Estimates from a network trained on simulations for materials that may not exist (not first-principles results).

compound; space group; system; functional; remark; result
Ga2O3; C2/m; Zn_i center, in the growth environment that most promotes this defect; ML-r2SCAN with HSE06 band edges; further charges may be stable; defect formation energy with EF halfway between the VBM and CBM 1.16 eV
Ca2Mg5Be9S16; P-43m; Na_Be center, in the growth environment that most promotes this defect; ML-r2SCAN with HSE06 band edges; further charges may be stable; defect formation energy with EF halfway between the VBM and CBM 0.40 eV
Rb12Mg4Si2Bi3PAu2; P-1; interstitial H; an ML model of the study of a defect (r2SCAN+rVV10, against HSE06's band edges); further charges may be stable; ΔEf of the defect at midgap under optimal growth conditions for its formation 0.62 eV
ScVO4; I4_1/amd; Cu_V center, in the growth environment that most promotes this defect; ML-r2SCAN with HSE06 band edges; further charges may be stable; defect formation energy with EF halfway between the VBM and CBM 3.53 eV
InCsAsI; P4/nmm; In on Cs's site, in the growth that favours it most; ML-r2SCAN with HSE06 band edges; further charges may be stable; defect formation energy with EF halfway between the VBM and CBM 1.25 eV
In2O3; R-3c; Zn_In center, in the growth environment that most promotes this defect; ML-r2SCAN with HSE06 band edges; further charges may be stable; defect formation energy with EF halfway between the VBM and CBM 1.91 eV
alpha-ZrW2O8; -; I_O center; an ML model of the study of a defect (r2SCAN, against HSE06's band edges); further charges may be stable; ΔEf of the defect at midgap under optimal growth conditions for its formation 0.59 eV
MgZnTe2; Cm; Zn_Mg center, in the growth environment that most promotes this defect; ML-r2SCAN+rVV10 with HSE06 band edges; further charges may be stable; defect formation energy with EF halfway between the VBM and CBM -0.02 eV
NaYSe2; R-3m; As_Se center; an ML model of the study of a defect (r2SCAN+rVV10, against HSE06's band edges); further charges may be stable; ΔEf of the defect at midgap under optimal growth conditions for its formation 0.89 eV
BaW2TeO9; P2_1; C_O center, in the growth environment that most promotes this defect; ML-r2SCAN with HSE06 band edges; further charges may be stable; defect formation energy with EF halfway between the VBM and CBM 4.71 eV
Pb3ZrTi2O9; Pmm2; Yb_Pb center, in the growth environment that most promotes this defect; ML-r2SCAN with HSE06 band edges; further charges may be stable; defect formation energy with EF halfway between the VBM and CBM 0.43 eV
cubic In2Ge2O7; -; Ba_O center, in the growth environment that most promotes this defect; ML-r2SCAN with HSE06 band edges; further charges may be stable; defect formation energy with EF halfway between the VBM and CBM 4.92 eV
LaTmO2Te; I4mm; interstitial H; an ML model of the study of a defect (r2SCAN, against HSE06's band edges); further charges may be stable; ΔEf of the defect at midgap under optimal growth conditions for its formation 1.42 eV
C10H12ClNO; P-1; V_Cl center, in the growth environment that most promotes this defect; ML-r2SCAN with HSE06 band edges; further charges may be stable; defect formation energy with EF halfway between the VBM and CBM 1.30 eV
RbNbOCl4; C2; K_Nb center; an ML model of the study of a defect (r2SCAN+rVV10, against HSE06's band edges, with one trapped carrier's self-interaction removed); further charges may be stable; ΔEf of the defect at midgap under optimal growth conditions for its formation 4.32 eV
BiSbS4; P21/c; Bi on Sb's site, in the growth that favours it most; ML-r2SCAN with HSE06 band edges; further charges may be stable; defect formation energy with EF halfway between the VBM and CBM 0.08 eV
Ba2SnTiO6; Fm-3m; Sn_Ti center, in the growth environment that most promotes this defect; ML-r2SCAN with HSE06 band edges; further charges may be stable; defect formation energy with EF halfway between the VBM and CBM -0.02 eV
Cd4SrS5; I-4; Li_Cd center, in the growth environment that most promotes this defect; ML-r2SCAN with HSE06 band edges; further charges may be stable; defect formation energy with EF halfway between the VBM and CBM 0.47 eV
ZnBe4O5; P2_1; Gd_Zn center; an ML model of the study of a defect (r2SCAN, against HSE06's band edges); further charges may be stable; ΔEf of the defect at midgap under optimal growth conditions for its formation 2.08 eV
Ba2SnO4; I4/mmm; K on Ba's site, in the growth that favours it most; ML-r2SCAN with HSE06 band edges; further charges may be stable; defect formation energy with EF halfway between the VBM and CBM -0.11 eV
AgCd2GaS4; I-42m; Cu on Ga's site, in the growth that favours it most; ML-r2SCAN with HSE06 band edges; further charges may be stable; defect formation energy with EF halfway between the VBM and CBM 0.94 eV
In2Ti2O7; C2/m; Mg_In center, in the growth environment that most promotes this defect; ML-r2SCAN with HSE06 band edges; further charges may be stable; defect formation energy with EF halfway between the VBM and CBM 0.71 eV
Cd7ZnTe8; F-43m; F_Te center; an ML model of the study of a defect (r2SCAN+rVV10, against HSE06's band edges, with one trapped carrier's self-interaction removed); further charges may be stable; ΔEf of the defect at midgap under optimal growth conditions for its formation 1.40 eV
TiSnO3; P2_1/m; Ge_Sn center, in the growth environment that most promotes this defect; ML-r2SCAN+rVV10 with HSE06 band edges; further charges may be stable; defect formation energy with EF halfway between the VBM and CBM 0.60 eV
Ag3Cu3P2S8; P1; H_i center, in the growth environment that most promotes this defect; ML-r2SCAN with HSE06 band edges; further charges may be stable; defect formation energy with EF halfway between the VBM and CBM 1.76 eV
CaHgSe2; P3m1; Se_Hg center, in the growth environment that most promotes this defect; ML-r2SCAN+rVV10 with HSE06 band edges; further charges may be stable; defect formation energy with EF halfway between the VBM and CBM 1.25 eV
LiErS2; R-3m; Mg_Li center, in the growth environment that most promotes this defect; ML-r2SCAN with HSE06 band edges; further charges may be stable; defect formation energy with EF halfway between the VBM and CBM -0.94 eV
vacancy-ordered double perovskite Cs2HfCl6; -; Se_Cl center; an ML model of the study of a defect (r2SCAN+rVV10, against HSE06's band edges); further charges may be stable; ΔEf of the defect at midgap under optimal growth conditions for its formation 1.46 eV
Cd3Se2S; Cc; H_i center; an ML model of the study of a defect (r2SCAN+rVV10, against HSE06's band edges); further charges may be stable; ΔEf of the defect at midgap under optimal growth conditions for its formation 1.28 eV
Ag7TaO6; R3; Ta_Ag center, in the growth environment that most promotes this defect; ML-r2SCAN with HSE06 band edges; further charges may be stable; defect formation energy with EF halfway between the VBM and CBM 4.13 eV
Na3CrO4; P2_1; V_O center, in the growth environment that most promotes this defect; ML-r2SCAN with HSE06 band edges; further charges may be stable; defect formation energy with EF halfway between the VBM and CBM 1.09 eV
KCu4AsS4; P2_1; Ga_i center, in the growth environment that most promotes this defect; ML-r2SCAN with HSE06 band edges; further charges may be stable; defect formation energy with EF halfway between the VBM and CBM 2.89 eV